Surrogate-model predictions for possibly hypothetical materials (not first-principles results)

At the ML-r²SCAN+rVV10 level, Mg$_5$Fe$_2$Se$_2$S$_7$ (space group Ama2) shows a predicted band gap of 0.30 eV.

According to ML-r²SCAN+rVV10, PNH$_3$F$_3$ (space group I4$_1$md) has a predicted band gap of 6.33 eV.